A fitted model's guesses.

Compound, Method, Minimum atom–atom distance between film and substrate [Å]
Ni3B(001) with a Ti2AlC(0001) overlayer, ML-r2SCAN+rVV10, 2.24
NbO(100) with a Ba2BiSbO6(01-12) overlayer, ML-r2SCAN+rVV10, 1.97
Fm-3m Ir(110) on Pm-3m LaPd3(100), ML-r2SCAN+rVV10, 2.62
ZnAl2O4(110) with a NbAs(103) overlayer, ML-r2SCAN+rVV10, 2.02